Rough figures, taken from calculations and perturbed at random

Calculations on a pair made of Hf-site Si and an interstitial H atom (Si$_\text{Hf}$–H$_\text{i}$) in baddeleyite-type HfO$_2$ with approximate HSE06 hybrid DFT yield a binding energy (positive if they attract) (between neutral defects) of 1.5 eV.